Calculated results with some random noise added

tetragonal SrTiO3 in I4/mcm, substitutional Mg on the Ti sublattice beside substitutional F on the O sublattice | approximate HSE06 (remark: sensitive to the host's soft mode; the perfect host can distort, which the reference lacks; the host may rearrange around F_O–Mg_Ti(+1); the host may rearrange around Mg_Ti(0)) | pair binding energy for a Fermi level at the host's own trapped hole's level 0.79 eV
zircon (ZrSiO4), nitrogen substituting for oxygen next to yttrium on the zirconium site | approximate HSE06 | energy gain upon N_O(-1) + Y_Zr(-1) → N_O–Y_Zr(-2) -0.69 eV
HfZrO4 in Pc, substitutional N on the O site and one F atom in place of a host O atom side by side, an ordered alloy | approximate HSE06 | energy released by the reaction F_O(+1) + N_O(-1) → F_O–N_O(0) 0.47 eV
B1 MgO, N occupying one O site as a nearest neighbour of Li occupying one Mg site | approximate HSE06 | fixed-charge binding energy for Li_Mg(-1) + N_O(0) → Li_Mg–N_O(-1) 0.47 eV
4H-SiC, 1NN complex of one Ge atom in place of a host Si atom with Be occupying one Si site | approximate HSE06 | association energy for Be_Si(-2) + Ge_Si(0) → Be_Si–Ge_Si(-2) -0.29 eV
hexagonal GaN, complex of Ca in place of one Ga atom and an extra, interstitial F atom | approximate HSE06 (remark: Ca_Ga–F_i(+1) can rearrange into a lower defect; Ca_Ga–F_i can rearrange into a lower defect; F_i can rearrange into a lower defect) | binding energy evaluated at the valence band's top 0.53 eV
wurtzite AlN, Hf at a site normally held by Al directly beside Mg at a site normally held by Al | approximate HSE06 | complex binding energy with E_F at mid-gap 0.56 eV
silicon, nearest-neighbour pair of the Te_Si substitutional defect and substitutional Ge on the Si site | approximate HSE06 | energy gain upon Ge_Si(0) + Te_Si(+1) → Ge_Si–Te_Si(+1) -0.11 eV
beta-Si3N4, 1NN complex of C occupying one N site with B substituting for Si | approximate HSE06 | fixed-charge binding energy (q = -2) -0.82 eV
monoclinic HfO2, substitutional S on the O sublattice next to an O_i interstitial | approximate HSE06 | binding energy (positive if they attract) (S_O(0) + O_i(-2) → S_O–O_i(-2)) 0.55 eV
wurtzite BeO in P63mc, substitutional Li on the Be site paired with the Be vacancy at nearest-neighbour distance | approximate HSE06 (remark: Li_Be–v_Be can rearrange into a lower defect) | neutral binding energy 1.21 eV
cubic Y2O3 in Ia-3, F on O's site next to a vacancy of O | approximate HSE06 | defect-pair binding energy for F_O(+1) + v_O(+1) → F_O–v_O(+2) -0.33 eV